Estimated by a model fitted to DFT

baddeleyite-type HfO2, C-Cu pair (C(Hf)–Cu(i)) by ML-hybrid DFT (HSE06) (remark: shallow levels aren't counted) → (-3/-4) transition level above the valence band 5.44 eV
β-Ga2O3 (space group C2/m), K on Ga's site next to Li on Ga's site by ML-predicted hybrid DFT (HSE06) (remark: shallow levels aren't counted) → (-1/-2) double acceptor level above the valence band 2.11 eV
4H-SiC, P-Zn pair (P(C)–Zn(C)) by ML-hybrid DFT (HSE06) (remark: shallow levels aren't counted) → (0/-1) acceptor level above the valence band 1.46 eV
α-quartz SiO2 (space group P3_221, No. 154), Nb-P pair (Nb(Si)–P(O)) by ML-predicted hybrid DFT (HSE06) (remark: shallow levels aren't counted) → (+2/+1) double donor level above the valence band 1.85 eV
h-BN (space group P63/mmc), interstitial F next to interstitial vanadium (V, which isn't a vacancy) by ML-estimated hybrid DFT (HSE06) (remark: shallow levels aren't counted) → (0/-1) acceptor level above the valence band 5.19 eV
α-SnO, Ga-Hf pair (Ga(O)–Hf(Sn)) by ML-hybrid DFT (HSE06) (remark: shallow levels aren't counted) → (+3/+1) transition level above the valence band 0.31 eV
ordered Hf0.5Zr0.5O2 (space group Pc, No. 7), Si-N pair (Si(Hf)–N(i)), an ordered alloy by surrogate hybrid DFT (HSE06) (remark: shallow levels aren't counted) → (+2/+1) double donor level above the valence band 2.27 eV
cubic diamond (C), In-Li pair (In(C)–Li(i)) by surrogate hybrid DFT (HSE06) (remark: shallow levels aren't counted) → (0/-1) acceptor level above the valence band 5.28 eV
rutile TiO2 (space group P4_2/mnm, No. 136), Mn-N pair (Mn(Ti)–N(O)) by estimated hybrid DFT (HSE06) (remark: shallow levels aren't counted) → (+6/+5) transition level above the valence band 0.72 eV
monoclinic ZrO2 (space group P21/c), Lu on Zr's site next to interstitial Zr by estimated hybrid DFT (HSE06) (remark: shallow levels aren't counted) → (+3/+2) triple donor level above the valence band 3.4 eV
sapphire (Al2O3), Ca-Li pair (Ca(Al)–Li(Al)) by ML-predicted hybrid DFT (HSE06) (remark: shallow levels aren't counted) → (+2/+1) double donor level above the valence band 0.4 eV
diamond cubic Si (space group Fd-3m, No. 227), In-Pd pair (In(Si)–Pd(Si)) by estimated hybrid DFT (HSE06) (remark: shallow levels aren't counted) → (+1/0) donor level above the valence band 0.45 eV